Estimates from a network trained on simulations (not simulated directly):

ML-r²SCAN+rVV10 with HSE06 band edges gives A15 W(100) deposited on LiF(100) (remark: this method failed a lab check) an n-type Schottky barrier height of 4.98 eV.
ML-DFT-r2SCAN gives Sn4Au2Pt (space group C2/m, monoclinic) an αV/3 at 300 K of 14.1 ×10⁻⁶ K⁻¹.
ML-r²SCAN with hybrid band edges gives GeSiO4/GaSb (remark: a learned potential made the glass; this method failed a lab check) a conduction band offset (CBO, GeSiO4 relative to GaSb) of 2.32 eV.
ML-r²SCAN+rVV10 with HSE06 band edges gives R-3m Bi(01-12) on P63mc BeO(10-10) (remark: this method failed a lab check) an n-type Schottky barrier height of 5.14 eV.
ML-DFT-HSE06 gives H_i in lithium niobite (NbLiO2) (remark: further charges may be stable) a trap level Et − Ev (+1/0) of 1.71 eV.
ML-r²SCAN+rVV10 gives glassy (MgO)0.46(SiO2)0.22(ZnO)0.21(SnO2)0.11 (remark: a learned potential made the glass) a formation energy relative to the pure elements of -2.54 eV per atom.
ML-DFT-r2SCAN predicts that PdSn3 on Ge(111) has a specific interfacial energy of 0.50 J/m².
ML-r²SCAN+rVV10 gives the ordered BeZn1.5Cd0.5Te3 (120) surface (space group Pmn2_1, orthorhombic) a valence band maximum below the vacuum level of 5.47 eV.
ML-r²SCAN+rVV10 gives glassy (Al2O3)0.515(MgO)0.379(SiO2)0.106 (remark: a learned potential made the glass) a formation energy relative to the pure elements of -3.15 eV per atom.
ML-r²SCAN+rVV10 gives the MoO2Br2 (20-3) surface (space group Cm, monoclinic) a valence band maximum below the vacuum level of 7.18 eV.
ML-DFT-HSE06 gives ordered SrSn0.5Ge0.5SiO5 (space group P-1, triclinic) a predicted band gap of 5.36 eV.
ML-DFT-r2SCAN gives amorphous Co61B22Zr17 (remark: a learned potential made the glass; the modulus is about 15% above a fully relaxed glass's) a modulus of elasticity in tension of 165 GPa.
ML-DFT-HSE06 gives the SnMnK2Cl6 (041) surface (space group Cmce, orthorhombic) (from the bulk band edges) a valence band maximum below the vacuum level of 6.28 eV.
ML-DFT-r2SCAN gives Al2O3 with an Al3Ag metal gate (remark: a learned potential made the glass) a work of separation with slabs frozen at the interface geometry of 1.53 J/m².
ML-r²SCAN+rVV10 gives MgCdSe2 (space group Pmn21) (remark: without LO-TO splitting) a top zone-centre optical mode of 297 cm⁻¹.
ML-DFT-PBEsol predicts that the (110) surface of InRhSn2 (space group I-42d) has an E_vac − EF of 4.31 eV.